Approximate values: calculated results with some random noise added.

In the case of MgPSe3 on BiOBr (remark: this method failed a lab check: barrier for holes), the hole barrier from the lower sheet into the upper from approximate r2SCAN+rVV10 with HSE06 band edges is about -1.29 eV.
In this work, the metastable transition level below conduction band (0/-1) for Li on Zn's site next to a vacancy of O in InGaZnO4 (P2/m, an ordered alloy) at the approximate HSE06 level is about 0.16 eV.
The shift of the electron barrier that approximate r2SCAN (VASP, relaxed, spin orbit: False) assigns to the Sn-on-Si substitution with 6 Ti and 2 Si neighbours in the film of the a-Ti₀.₆₂Si₀.₃₈-on-Si contact (site 11, sample 2) is about -0.15 eV.
Result for Mo migration by the vacancy mechanism in Ru (P63/mmc, hcp, on Ru's site, paired with a vacancy of Ru), approximate r2SCAN level, solute-vacancy binding energy (positive if they attract): about 0.11 eV.
For Sb replacing Ge or Si at the interface between Si₀.₅Ge₀.₅ and the Si(110) substrate (1.19·10¹⁴ at./cm²) (remark: the alloy is an ordered stand-in), the energy relative to the main interface site (in place of Si, in the interior of Si) at the approximate HSE06 level of theory is 0.03 eV.
The approximate r2SCAN functional places the shift of the band offsets (Ge less Si0.25Ge0.75) for C substituting for Ge or Si at the interface of Ge grown on Si₀.₂₅Ge₀.₇₅(001) (0.79·10¹⁴ at./cm²) (remark: the alloy is an ordered stand-in) at 0.0 eV.
Note that the approximate r2SCAN+rVV10 with HSE06 band edges hole barrier from the lower sheet into the upper for MoS2 on MgPSe3 (remark: this method failed a lab check: barrier for holes) is about -0.22 eV.
The approximate r2SCAN value of the segregation energy (from the interior of Si0.5Ge0.5) for Ga replacing Ge or Si at the interface between Si₀.₅Ge₀.₅ and the Si(110) substrate (0.6·10¹⁴ at./cm²) (remark: the alloy is an ordered stand-in) is -0.01 eV.
The short answer is that the approximate HSE06 binding energy (positive if they attract) (between neutral defects) for F replacing O neighboring Sb replacing Sn (FO–SbSn) in rutile tin(IV) oxide (P4₂/mnm) is -0.74 eV.
Within the approximate HSE06 approximation, the segregation energy (from the interior of InP) for As- or P-site Bi at the In₀.₅Al₀.₅As-on-InP(001) interface (1.43·10¹⁴ at./cm²) takes the value -0.07 eV.
The short answer is that the approximate r2SCAN unrelaxed work of separation for Ir3Y on amorphous HfSiO4 (remark: a learned potential made the glass) is about 2.02 J/m².
For reference, the approximate HSE06 transition level above valence band (+1/0) for Ca replacing Al neighboring a vacancy on the N sublattice (CaAl–VN) in w-aluminium nitride is about 1.9 eV.
Question: For the antimony impurity occupying silicon site 3 in plane 5, surrounded by 4 Si, at an amorphous Ni₀.₅₀Si₀.₅₀ contact on silicon (sample 4), what is the shift of the electron barrier in approximate r2SCAN (VASP, relaxed)? Answer: -1.3 eV.
According to approximate r2SCAN (VASP, on a learned potential's structure, cutoff ev: 450, mesh ang: 32), the segregation energy per defect for Cu Σ3(111) GB + O (interstitial, site 1) equals about -0.2 eV.
